Surrogate-model predictions

We ran estimated r²SCAN+rVV10 on a Be (0001)/LaSF (001) stack (remark: this method failed a lab check: work of separation) and found that its interfacial work of separation is 0.7 J m⁻².
When a PtIn$_{2}$ (111)/PdHg (101) stack is calculated with estimated r²SCAN+rVV10, the interfacial work of separation is 1.7 J m⁻².
When a PtGe (001)/Y$_{4}$C$_{5}$ (100) stack is calculated with estimated r²SCAN+rVV10, the interfacial work of separation is 2.3 J m⁻².
We ran estimated r²SCAN+rVV10 on a Ca$_{4}$Sb$_{2}$O (001)/BaHI (001) stack and found that its interfacial work of separation is 0.4 J m⁻².
When Pnnm CuSe2(001) on Fm-3m ZrO2(111) is calculated with estimated r²SCAN+rVV10 (remark: this method failed a lab check: work of separation), the interfacial work of separation is 0.5 J m⁻².
We ran estimated r²SCAN+rVV10 on a Cr$_{3}$C$_{2}$ (001)/PdS$_{2}$ (001) stack (remark: this method failed a lab check: work of separation) and found that its interfacial work of separation is 2.4 J m⁻².
We ran estimated r²SCAN+rVV10 on a Tl (0001)/FeAs$_{2}$ (101) stack (remark: this method failed a lab check: work of separation) and found that its interfacial work of separation is 1.2 J m⁻².
We ran estimated r²SCAN+rVV10 on R-3m Sb(0001) on P42/mnm RuO2(110) and found that its interfacial work of separation is 1 J m⁻².